Compound; Symmetry; System; Functional; Remark; Result
bilayer of Os3Se2; -; -; ML-r2SCAN+rVV10; this method failed a lab check; work of separation 0.448 J/m2
fcc platinum(110) on an orthorhombic AlGaN2(010) [wurtzite (10-10)] substrate; -; -; ML-r2SCAN+rVV10 with HSE06 band edges; this method failed a lab check; Schottky barrier to the conduction band 2.52 eV
MgGd2O4; C2/m; Vac_{O}⁰, O-rich; ML-r²SCAN; -; defect formation enthalpy ΔHf 6.44 eV
C20H15FO3S; P1; -; ML-r2SCAN+rVV10; -; formation energy -0.15 eV/atom
AlSc electrode on amorphous zirconia, with 7 O/nm² at the interface; -; -; ML-r²SCAN; a learned potential made the glass; work of separation W_sep without relaxation 3.62 J/m2
Pb3O4 (lead(II,IV) oxide); P2_1/c; Vac_{O}⁰, O-rich; ML-r²SCAN; -; defect formation enthalpy ΔHf 1.86 eV
amorphous Tm0.6Nb0.4O1.9 on a single-layer tungsten diselenide substrate; -; -; ML-r2SCAN with hybrid band edges; "a learned potential made the glass; this method failed a lab check; 4f levels left out"; Ec(insulator) - Ec(semiconductor) 0.99 eV
LuFeSi3; Cmmm; -; ML-r²SCAN; -; electron-phonon resistivity at 300 K 48 μΩ·cm
amorphous Al0.53Si0.3La0.17O1.65; -; -; ML-r²SCAN; a learned potential made the glass; energy of formation -3.18 eV/atom
amorphous Si88Mo12 oxide; -; -; ML-r2SCAN with HSE06's shift; "a learned potential made the glass; this method failed a lab check"; predicted Tauc gap 4.90 eV
Hf2NbFe; Imm2; (010) surface; ML-r²SCAN; -; electron work function 4.26 eV
Zn2SiS4(001) slab; C222_1; from the bulk band edges; ML-HSE; -; E_vac − E_VBM 6.84 eV